README: all listed values are machine-learned estimates of what the stated method would give and should not be cited as calculations or measurements. Some random noise has been added.

The surrogate HSE06 data give the capture energy (drop in energy on adding one neutral interstitial to the neutral cluster) for Mn at an interstitial site attached to a vacant site bordered by one P in substitutional positions in Ge (Fd-3m) as about 3.61 eV.
Entry for SiGe containing N substituting for Ge and Au at a site normally held by Si as nearest neighbours: surrogate HSE06 pairing energy (isolated neutral defects minus neutral pair, positive if bound) = 2.0 eV.
Going by surrogate HSE06, the neutral-pair binding energy for a defect pair in SiGe, ordered as zinc blende (the real alloy is random) with one P atom in place of a host Si atom next to the Fe-on-Ge substitution should be 2.20 eV.
Within the surrogate HSE06 approximation, the interstitial detachment energy (cost of moving the added interstitial far from the cluster, all species neutral) for the vacancy-dopant cluster InV in Ge after capturing an extra S atom between lattice sites takes the value about 3.32 eV.
The surrogate HSE06 value of the interstitial binding energy (relative to the existing neutral cluster and a distant neutral interstitial, positive if bound) for the defect in silicon made by adding one Mo atom in an interstitial position to the vacancy-centred Se4V cluster is 0.3 eV.
Method: surrogate HSE06; property: binding energy (drop in energy from two distant neutral defects to one neutral pair); structure: a pair of adjacent defects in SiGe comprising In at a site normally held by Ge and interstitial O; value: about 0.4 eV.
Evaluating the defect binding energy (pair and separate parts all uncharged, positive means bound) for SiGe (F-43m) containing the Pt-on-Ge substitution and one Ga atom in place of a host Si atom as nearest neighbours with surrogate HSE06 gives 0.24 eV.
Here the binding energy (separated minus paired, all defects neutral) for a complex of one Pd atom in an interstitial position and Zr at a site normally held by Ge at nearest-neighbour separation in SiGe is given by surrogate HSE06 as 2.14 eV.
For the pair binding energy (neutral charge states, negative if unbound) of the nearest-neighbour configuration of an extra B atom between lattice sites and Fe on the Ge sublattice in germanium, surrogate HSE06 yields 2.7 eV.
The defect-defect binding energy that surrogate HSE06 assigns to a substitutional F atom in the first coordination shell of one vanadium atom in an interstitial position in Si (remark: all defects neutral) is 2.67 eV.
The predicted pair stabilization energy (energy saved by combining two neutral defects into a neutral complex) for one La atom in place of a host Ge atom next to the Ga_Si substitutional defect in SiGe, ordered as zinc blende (the real alloy is random), using surrogate HSE06, is 0.57 eV.
Surrogate HSE06 | the 1NN complex of a single Na atom replacing Si with Sc at an interstitial site in silicon (remark: all defects neutral) | defect-defect binding energy | 3.2 eV
The sequential binding energy (energy with which the preformed neutral cluster holds one further neutral interstitial) obtained with surrogate HSE06 for the dopant-decorated vacancy GeV in Si (Fd-3m) with a single Ta interstitial attached is 3.0 eV.
System: Cu on the Ge sublattice directly beside a vacancy left by a missing Ge atom in SiGe (remark: all defects neutral); functional: surrogate HSE06; pairwise binding energy: 1.0 eV.
What does surrogate HSE06 give for the incremental binding energy (separate cluster and interstitial minus the combined complex, all neutral) of a single H interstitial added to a vacancy with one C on neighbouring lattice sites in Ge (Fd-3m)? 3.48 eV.
